Surrogate-model predictions

wurtzite GaN, H–Ni complex (H(i)–Ni(i)) by ML-estimated HSE06 => complex binding energy (H(i)⁺¹ + Ni(i)⁺¹ ⇌ (H(i)–Ni(i))⁺², positive means attraction) -0.34 eV
beta-Si3N4 (No. 176), C–Zr complex (C(N)–Zr(Si)) by surrogate HSE06 => complex binding energy (C(N)⁺¹ + Zr(Si)⁰ ⇌ (C(N)–Zr(Si))⁺¹, positive means attraction) -0.3 eV
hexagonal BN, C–Sr complex (C(B)–Sr(B)) by ML-predicted HSE06 (remark: shallow levels aren't counted) => trap depth Ec − Et (0/+1) 4.17 eV
bixbyite In2O3, diffusion of interstitial W, doubly positive by ML-estimated r2SCAN => migration barrier 1.78 eV
zinc-blende ZnSe, migration of the Mn(Zn)–Vac(Zn) pair, singly negative by surrogate HSE06 => migration barrier 1.43 eV
tungstenite (WS2) (No. 194), Mg–N complex (Mg(W)–N(i)) by ML-HSE06 => complex binding energy (neutral defects, positive means attraction) 1.83 eV
zinc-blende SiC, complex formed by S on the C site and interstitial vanadium by ML-estimated HSE06 => complex binding energy (S(C)⁺² + vanadium(i)⁺² ⇌ (S(C)–vanadium(i))⁺⁴, positive means attraction) -1.85 eV
HfO2 (No. 29), Mn–Ni complex (Mn(i)–Ni(i)) by ML-estimated HSE06 => complex binding energy (Mn(i)⁺² + Ni(i)⁺¹ ⇌ (Mn(i)–Ni(i))⁺³, positive means attraction) -0.09 eV
ordered Hf0.5Zr0.5O2 (No. 7), Na–Y complex (Na(Hf)–Y(Hf)), an ordered alloy by ML-HSE06 (remark: shallow levels aren't counted) => trap level Et − Ev (-1/0) 1.03 eV
tetragonal SrTiO3, W–Zr complex (W(Sr)–Zr(Ti)) by ML-HSE06 (remark: shallow levels aren't counted) => trap level Et − Ev (+2/+3) 2.18 eV
baddeleyite (ZrO2), As–Cl complex (As(O)–Cl(i)) by ML-estimated HSE06 (remark: shallow levels aren't counted) => trap level Et − Ev (-2/-1) 3.9 eV
wurtzite BeO, diffusion of interstitial Pt, doubly positive by estimated r2SCAN => migration barrier 1.4 eV
rhombohedral LaAlO3 (R-3c), Mg on La's site next to interstitial F by ML-estimated HSE06 => complex binding energy (neutral defects, positive means attraction) 1.28 eV
β-Ga2O3, C–W complex (C(O)–W(Ga)) by ML-estimated HSE06 (remark: shallow levels aren't counted) => trap level Et − Ev (+3/+5) 1.47 eV
2H-MoS2, Ag–vacancy complex (Ag(Mo)–Vac(Mo)) by ML-estimated HSE06 => complex binding energy (neutral defects, positive means attraction) 1.78 eV
zircon-type HfSiO4, diffusion of interstitial Nb, singly positive by ML-predicted HSE06 => migration barrier 0.58 eV
θ-Al2O3, migration of the Lu(Al)–Vac(Al) pair, triply negative by ML-r2SCAN => migration barrier 2.77 eV
rutile TiO2 (No. 136), C–C complex (C(O)–C(Ti)) by surrogate HSE06 => complex binding energy (Fermi level in the middle of the gap, positive means attraction) 2.32 eV
wurtzite AlN (No. 186), Ag–Cd complex (Ag(Al)–Cd(Al)) by ML-estimated HSE06 => complex binding energy (Ag(Al)⁻¹ + Cd(Al)⁻¹ ⇌ (Ag(Al)–Cd(Al))⁻², positive means attraction) -0.27 eV
3C-GaP, Nb–Y complex (Nb(Ga)–Y(Ga)) by surrogate HSE06 => complex binding energy (Nb(Ga)⁰ + Y(Ga)⁰ ⇌ (Nb(Ga)–Y(Ga))⁰, positive means attraction) 0.14 eV
zircon-type ZrSiO4, diffusion of interstitial Ga, singly negative by estimated HSE06 => migration barrier 0.45 eV
zinc-blende AlAs (No. 216), Sn–Ti complex (Sn(Al)–Ti(Al)) by surrogate HSE06 => complex binding energy (Fermi level at the valence band maximum, positive means attraction) -0.27 eV
diamond cubic Si (Fd-3m), As on Si's site next to interstitial Co by ML-HSE06 => complex binding energy (Fermi level at the conduction band minimum, positive means attraction) 0.22 eV
low quartz (SiO2), Sn–Sn complex (Sn(Si)–Sn(Si)) by ML-predicted HSE06 (remark: shallow levels aren't counted) => trap level Et − Ev (-2/-1) 6.69 eV
B4 ZnO, S–Se complex (S(O)–Se(O)) by surrogate HSE06 (remark: shallow levels aren't counted) => trap level Et − Ev (0/+1) 0.59 eV
zinc-blende GaSb, diffusion of interstitial P, singly negative by ML-predicted r2SCAN => migration barrier 0.84 eV
diamond-cubic Ge, Al–Co complex (Al(Ge)–Co(i)) by ML-estimated HSE06 => complex binding energy (Al(Ge)⁻¹ + Co(i)⁺¹ ⇌ (Al(Ge)–Co(i))⁰, positive means attraction) 0.5 eV
bulk 2H-WSe2, diffusion of interstitial H, singly negative by ML-estimated HSE06 => migration barrier 0.98 eV
cubic Sc2O3, P–Si complex (P(O)–Si(O)) by surrogate HSE06 (remark: shallow levels aren't counted) => trap level Et − Ev (+3/+5) 2.4 eV
cubic GaAs, C–S complex (C(Ga)–S(As)) by estimated HSE06 => complex binding energy (Fermi level at the conduction band minimum, positive means attraction) 1.11 eV